ML estimates for materials that may not exist.

ML-r2SCAN+rVV10 with HSE06 band edges predicts that a P antisite on the Sb site (P_Sb) in monoclinic ordered Ba3Sb0.5P1.5 [P2_1/m] (remark: further charges may be stable) has a transition level above valence band (+1/0) of 0.05 eV.
ML-r2SCAN and r2SCAN+rVV10 predicts that Sr4SnAs4 [P42/nmc] has a static dielectric constant of 16.2.